Estimates from a network trained on simulations for real and hypothetical materials

With ML-r²SCAN, we obtain for the point defect Va_{N}[0] in V4GeN2 [Cmcm] (N-rich) a defect formation enthalpy ΔHf of 2.7 eV.
Calculations on an amorphous SiO2/HfO2 gate stack with 75% Y–25% W oxide dipole layer with ML-r²SCAN (remark: a learned potential made the glass; this method failed a lab check; the HfO2 is largely crystalline) yield a ΔVT of -0.30 V.